Machine-learning estimates

[ML-r2SCAN shifted to the HSE06 gap] AcOCl (No. 129): ideal solar cell efficiency η (thickness L = 0.5 μm, direct absorption) = 0 %